Machine-learning estimates, not calculations

## fcc Co(110)/β-Ta2N(11-2-1) stack
surrogate r2SCAN+rVV10 results
W_sep: 4.02 J/m2

## Na(110) on SrMoO3(110)
surrogate r2SCAN+rVV10 results
remark: this method has passed no lab check, and failed one on pairs that react
W_sep: 0.8 J/m2

## tetragonal Sm2O2Te(103)/cubic SrF2(110) stack
surrogate r2SCAN+rVV10 results
W_sep: 0.84 J/m2

## trigonal Si3N4(10-10)/cubic PbTe(110) stack
surrogate r2SCAN+rVV10 results
W_sep: 1.27 J/m2